Estimated by a model fitted to DFT

monoclinic HfO2, Zr on Hf's site next to interstitial Fe; ML-HSE06; complex binding energy for total charge +2 0.06 eV
HfZrO4 (space group Pc), migration of interstitial Si, ordered ferroelectric, charge +2; ML-HSE06; long-range migration barrier 1.72 eV
quartz-type GeO2, 1NN complex of a single Mn interstitial with S substituting for O; ML-HSE06 (remark: shallow levels aren't counted); depth of the +1/0 level below the CBM 1.17 eV
3C-SiC, complex of one P atom in place of a host Si atom and a vacant C site at nearest-neighbour separation; estimated HSE06 (remark: shallow levels aren't counted); +3/+2 thermodynamic level (from VBM) 0.74 eV